Estimates from a network trained on simulations for possibly hypothetical materials (not first-principles results).

Within ML-r2SCAN+rVV10, amorphous ZrO2-doped Al2O3 (14.8 mol% ZrO2) (remark: a learned potential made the glass) is found to have a Young's modulus of 161 GPa.
a-Al0.69B0.17Bi0.14O0.75N0.5 was studied in ML-r2SCAN+rVV10 (remark: a learned potential made the glass), where its Young's modulus equals 137 GPa.
Within ML-r2SCAN+rVV10, gallium tin indium oxide glass (Sn/(Ga+Sn+In) = 0.32, In/(Ga+Sn+In) = 0.23) (remark: a learned potential made the glass) is found to have a Young's modulus of 122 GPa.
Within ML-r2SCAN+rVV10, amorphous Na52Se25Ga23 oxide (remark: a learned potential made the glass) is found to have a Young's modulus of 42.8 GPa.
Within ML-r2SCAN+rVV10, a-Si0.66Y0.34O0.95N0.58 (remark: a learned potential made the glass) is found to have a Young's modulus of 124 GPa.
Within ML-r2SCAN+rVV10, Ta73C27 amorphous alloy (ρ = 2.253 g/cm³) (remark: a learned potential made the glass) is found to have a Young's modulus of 222 GPa.
Within ML-r2SCAN+rVV10, a-HfO2-WO3-Ga2O3 (33.5 mol% WO3 and 11.7 mol% Ga2O3, balance HfO2) (remark: a learned potential made the glass) is found to have a Young's modulus of 82 GPa.
Within ML-r2SCAN, amorphous Fe61Nb17P14Zr8 (remark: a learned potential made the glass; the modulus is about 15% above a fully relaxed glass's) is found to have a Young's modulus of 140 GPa.
Within ML-r2SCAN+rVV10, a-Te52Si33In15 (remark: a learned potential made the glass) is found to have a Young's modulus of 25.8 GPa.
amorphous C86Si10N4 at 3.176 g/cm³ was studied in ML-r2SCAN+rVV10 (remark: a learned potential made the glass), where its Young's modulus equals 572 GPa.
Within ML-r2SCAN+rVV10, a-Ge0.4Si0.2Te0.4 (remark: a learned potential made the glass) is found to have a Young's modulus of 36.8 GPa.
Within ML-r2SCAN+rVV10, silicon germanium oxynitride glass (Si$_{0.67}$Ge$_{0.33}$O$_{0.938}$N$_{0.708}$) (remark: a learned potential made the glass) is found to have a Young's modulus of 124 GPa.
amorphous MgO/ZnO/La2O3-doped SiO2 (12.4 mol% MgO, 6.2 mol% ZnO and 3.1 mol% La2O3) was studied in ML-r2SCAN+rVV10 (remark: a learned potential made the glass), where its Young's modulus equals 70 GPa.
Within ML-r2SCAN+rVV10, amorphous Si57B29P14 oxide (remark: a learned potential made the glass) is found to have a Young's modulus of 49.3 GPa.
Within ML-r2SCAN+rVV10, amorphous In48Zn40Zr12 oxide (remark: a learned potential made the glass) is found to have a Young's modulus of 105 GPa.
Within ML-r2SCAN+rVV10, a-Bi0.2Ag0.2Te0.6 (remark: a learned potential made the glass) is found to have a Young's modulus of 28.5 GPa.